Surrogate-model predictions

ML-r2SCAN+rVV10 gives P63/mcm Zr5Ge3(10-10) on Cmcm ZrSi2(021) a work of separation of 3.13 J/m².